Approximate values from a learned model for possibly hypothetical materials

Compound, Space group, Functional, Predicted bandgap [eV]
V2NbZrO9I, P4/n, ML-r2SCAN+rVV10, 1.13
Co4HfO4, Cmmm, ML-r²SCAN, 0.00
Pd7Ni7Cu4V10, P-1, ML-r²SCAN, 0.00
AlSr2SiP, P21/m, ML-r2SCAN+rVV10, 0.33
FeV12Li2Ba11O36, P3, ML-r2SCAN+U, 0.60
Al2PuI4Cl14, Cmmm, ML-r2SCAN+rVV10, 0.34
InZn2CuS4, P1, ML-r²SCAN, 1.15
Y5Lu11O24, P6422, ML-r²SCAN, 3.95